- rhombohedral SnAu4Ca3 (R-3m): ML-HSE06 estimated band gap 0.0 eV
- tetragonal Rh2Ta (I4_1/amd): ML-r2SCAN plasma frequency 3.5 eV
- In0.4375Ga0.5625As0.9375Sb0.0625/Al0.9375In0.0625As heterojunction grown on InP(001): ML-HSE06 + SOC (remark: this method failed a lab check) hole barrier from the first layer into the second 0.5 eV
- orthorhombic ZnLa2O4 (Cmce), lanthanum on the oxygen site (LaO): ML-r²SCAN with HSE06 band edges (remark: further charges may be stable) transition level above valence band (0/-1) 2.9 eV
- triclinic Mn5SnP6O24 (P1): ML-r²SCAN+U mean electron effective mass 2.7 electron masses
- 1L-GaS/Zn (0001): ML-r²SCAN+rVV10 with HSE06 band edges (remark: this method failed a lab check) electron barrier 0.6 eV
- cubic Zr2SnS4 (Fd-3m): ML-r2SCAN estimated band gap 0.0 eV
- orthorhombic Tb2SrSe4 (Pnma), T/K = 300: ML-r2SCAN isotopically pure lattice thermal conductivity 1.7 W/(m K)
- amorphous Pd0.15Co0.04P0.81: ML-r2SCAN (remark: a learned potential made the glass) density 4.3 g/cm³
- ZnTe0.5625S0.4375/InP0.9375As0.0625 heterojunction grown on In0.82Al0.18As(001): ML-HSE06 + SOC (remark: this method failed a lab check) electron barrier from the first layer into the second -0.7 eV
- triclinic InGd2LiO5 (P-1), gadolinium vacancy (VGd): ML-r²SCAN with HSE06 band edges (remark: further charges may be stable) transition level above valence band (0/-1) 1.1 eV
- Sc dissolved in Au at 600 K: ML-r2SCAN free energy of segregation to grain boundaries -0.2 eV
- Ca4B6O13 (I-43m): ML-r2SCAN mean electron effective mass 0.7 electron masses
- amorphous Bi0.21Si0.11Sb0.68: ML-r2SCAN (remark: a learned potential made the glass) static dielectric constant 34
- orthorhombic Mn2PbF6 (Pmn2_1): ML-r²SCAN+U estimated band gap 3.9 eV
- orthorhombic V2CaO4 (Pbcm): ML-r2SCAN estimated band gap 0.6 eV
- P63/mmc PdTe(10-10) on R-3 ZnGeO3(0001): ML-r²SCAN+rVV10 with HSE06 band edges (remark: this method failed a lab check) electron barrier 2.3 eV
- orthorhombic Zn2Tl2O5 (Cmc2_1): ML-HSE06 estimated band gap 1.0 eV
- cubic CrNb3Eu4O12 (Im-3m): ML-r²SCAN+U shear modulus 97 GPa
- PdTe/GaN (0001): ML-r²SCAN with HSE06 band edges (remark: this method failed a lab check) electron barrier 0.6 eV
- crystalline NbTaC2/a-HfO2 interface: ML-r2SCAN (remark: a learned potential made the glass) unrelaxed work of separation 1.8 J/m²
- Cd0.8125Zn0.1875Se/In0.4375Al0.125Ga0.4375As heterojunction grown on InP(001): ML-HSE06 + SOC (remark: this method failed a lab check) electron barrier from the first layer into the second 0.1 eV
- tetragonal LaPS4 (I4_1/acd), substitutional zirconium impurity at the lanthanum site (ZrLa): ML-r²SCAN+rVV10 with HSE06 band edges (remark: further charges may be stable) transition level above valence band (+1/0) 2.4 eV
- orthorhombic GaZn5Ir2 (Immm): ML-r2SCAN plasma frequency 5.1 eV